Output of a DFT surrogate for known or invented materials (not first-principles results)

ML-DFT (r2SCAN) run on film of Ta3Re on amorphous HfO2, interfacial oxygen 2 nm⁻² (remark: a learned potential made the glass) finished: unrelaxed work of adhesion = 3.51 J m-2
ML-r²SCAN+rVV10 run on Pb2SeS in R-3m, (10-14) surface finished: IP = 4.56 eV
ML-r²SCAN+rVV10 with HSE06 band edges run on 1L BiOI on an Ag(100) electrode (remark: this method failed a lab check) finished: n-type Schottky barrier = -0.57 eV
ML-r²SCAN+rVV10 run on K2Cd3I8 (potassium cadmium iodide) in C2/m finished: G-modulus = 5.5 GPa
ML-hybrid DFT (HSE06) run on Ti5B2Te in P2 finished: predicted energy gap = 0.00 eV
ML-hybrid DFT (HSE06) run on Ba6Sb3N in P21/c finished: predicted energy gap = 1.34 eV
ML-r²SCAN+rVV10 run on two-layer TaTe4Cl slab (remark: this method failed a lab check) finished: work of separation = 0.308 J m-2
ML-r²SCAN with HSE06's shift run on amorphous Zn0.32P0.25Te0.13Se0.3 (remark: a learned potential made the glass; this method failed a lab check) finished: predicted E_g (Tauc) = 1.59 eV